Machine-learning estimates, not calculations

formula & space group & system & method & result \\
\hline
wurtzite GaN & P63mc & substitutional Y on the Ga sublattice beside a Si_Ga substitution & estimated HSE06 & fixed-charge binding energy (q = +1) 0.14 eV \\
zircon-type HfSiO4 & - & single Y atom replacing Hf next to the Na-on-Hf substitution & ML-estimated HSE06 & binding energy at E_F = the conduction band's bottom -0.95 eV \\
alpha-quartz SiO2 & P3221 & Cu_Si substitution paired with Ge in place of one Si atom & ML-HSE06 & energy gain upon Cu_Si(-2) + Ge_Si(0) → Cu_Si–Ge_Si(-2) 0.19 eV \\
zinc-blende SiGe & - & Mg at a Ge site paired with a Si vacancy, an ordered alloy & estimated HSE06 & energy lowering upon pairing, Mg_Ge(-2) + v_Si(0) → Mg_Ge–v_Si(-2) 1.25 eV \\